# Machine-learning estimates for materials that may not exist

ML-DFT (r2SCAN) gives monoclinic Cu1 O8 Rh1 Se2 (C2/m, #12) a direction-averaged phonon thermal conductivity of the isotopically pure crystal at room temperature from the Boltzmann transport equation with r2SCAN of 2.13 W/(m·K).
ML-DFT (r2SCAN) predicts that SnCdO3 (Pnma) has a G of 83 GPa.
ML-r2SCAN with HSE06 band edges gives the O_As defect in monoclinic As2 Hf2 Ir1 Rh1 (Pm, #6) (remark: further charges may be stable) a transition level ε(+1/0) measured from the VBM of 0.14 eV.
ML-HSE06 with spin–orbit coupling gives the ZnSeTe (Te fraction 0.375)–InAlP (In fraction 0.9375) heterointerface on In0.75Ga0.25P(001) (remark: this method failed a lab check) a conduction band offset E_c(In0.9375Al0.0625P) − E_c(ZnSe0.625Te0.375) of -0.41 eV.
an ML model of the study of adsorption in HSE06+D4 (starting from r2SCAN+rVV10's structures) gives the (110) face of tetragonal silver aluminium telluride (AgAlTe2) (I-42d, #122) an adsorption energy ΔE_O calculated with HSE06+D4 of 0.60 eV.
ML-DFT (r2SCAN) predicts that Ca/Ti site exchange in orthorhombic Ca2 O1 Ti4 (Cmmm, #65) (charge: 0) has an energy required to interchange two atoms on nearby lattice sites of 1.87 eV.
ML-r2SCAN with HSE06 band edges predicts that Se on Tb's site in Tb2O3 (C2/m) (remark: further charges may be stable; 4f levels left out) has a transition level ε(+1/0) measured from the VBM of 2.49 eV.
ML-r2SCAN with HSE06 band edges predicts that the K_Ra defect in hexagonal B1 O3 Ra3 Sb1 (P63/mmc, #194) (remark: further charges may be stable) has a transition level ε(0/-1) measured from the VBM of 0.16 eV.
ML-r2SCAN+U predicts that CaV(AsO3)2 (P-1) (at 300 K) has a phonon thermal conductivity of the isotopically pure crystal of 3.7 W/(m·K).
ML-DFT (r2SCAN) gives B/Bi site exchange in orthorhombic B1 Bi1 Nb1 (Cmcm, #63) (charge: 0) an energy required to interchange two atoms on nearby lattice sites of 4.56 eV.
ML-r2SCAN+rVV10 predicts that Ru/P site exchange in monoclinic ruthenium tetraphosphide (RuP4) (C2/c, #15) (charge: 0) has an energy required to interchange two atoms on nearby lattice sites of 3.93 eV.
ML-HSE06 with spin–orbit coupling predicts that the SiGe (Ge fraction 0.8125)–SiSn (Sn fraction 0.03125) heterointerface on GaAs(001) (remark: this method failed a lab check) has a valence band offset E_v(Si0.1875Ge0.8125) − E_v(Si0.96875Sn0.03125) of 0.40 eV.
ML-DFT (r2SCAN) predicts that the Mn3Pb/a-ZrO2 interface (remark: a learned potential made the glass; this method failed a lab check) has an eWF of 4.27 eV.
ML-DFT (r2SCAN) gives rhombohedral AlH3SiCO3 (R-3, #148) a formation energy from the elements of -1.73 eV atom⁻¹.
ML-r2SCAN+rVV10 with HSE06 band edges predicts that Li2S(110) (Fm-3m) grown on GaAs(100) (F-43m), coincidence cell 4 has a valence band offset E_v(Li2S) − E_v(GaAs) of -2.09 eV.
ML-DFT (r2SCAN) gives orthorhombic C3 Mo4 N9 Sc6 W2 (Pmmm, #47) a ρ(300 K) of 34.0 μΩ·cm.
ML-r2SCAN+rVV10 predicts that a RuAl(110) coating on IrO2(100) (rutile structure) (remark: this method failed a lab check) has an ideal work of separation (W_sep) of 3.53 J/m^2.
ML-r2SCAN+rVV10 with HSE06 band edges predicts that a TiAl3(101) (I4/mmm)/Ca2Si(100) (Pnma) Schottky contact (remark: this method failed a lab check) has a φ_Bn of 0.21 eV.
ML-DFT (r2SCAN) gives orthorhombic Fe1 Pr4 Sb3 Sn6 Y1 (Cmmm, #65) a bulk modulus K of 64 GPa.
ML-r2SCAN+U gives monoclinic RbFe(SO4)F·2H2O(001) surface (P21/m, #11) (from the bulk band edges) an ionization energy of 4.89 eV.
ML-DFT (r2SCAN) predicts that monoclinic Na(C2H5S2Y)(YS3) (Cc, #9) has a bulk modulus K of 29.7 GPa.
ML-DFT (r2SCAN) gives melt-quenched amorphous Zr0.58N0.42 (remark: a learned potential made the glass) a density of 6.40 g cm⁻³.
ML-r2SCAN+rVV10 gives monoclinic Bi5 Cd2 Sn3 Sr2 (C2/m, #12) a Drude plasma frequency of 3.23 eV.
ML-DFT (r2SCAN) gives trigonal Mn2 Pt1 Rh5 (P3m1, #156) a Drude plasma frequency of 4.02 eV.